Crystal; Symmetry; Method; Interband contribution to ε2 at 0.75 eV
intermetallic Mg₂Pd₅Sn₂; P4/mmm; ML-r2SCAN; 40.3
scandium cobalt aluminum germanide (Sc₂CoAl₄Ge₂); I4/mmm; ML-r2SCAN; 21.4
yttrium copper iridium germanide (Y₂Cu₄IrGe₃); Pmma; ML-r2SCAN; 47.3
copper ruthenium oxide (CuRuO₃); Pm3̄m; ML-r2SCAN; 10.3
YSiSn3Ge3As3; Amm2; ML-r2SCAN; 15.4
intermetallic IrPd₂Cd₆; P4/mmm; ML-r2SCAN; 35.5
platinum palladium silicide (PtPd₅Si); P4/mmm; ML-r2SCAN; 48.4
intermetallic La₂In₃Al; I422; ML-r2SCAN; 34.1